Dy2Cd2Hg3Te8 (#38) was studied in ML-r2SCAN+rVV10, where its electron density of states mass equals 0.205 m_e. Within ML-r2SCAN+U, HfW3O9 (Cc) is found to have an electron density of states mass of 3.1 m_e.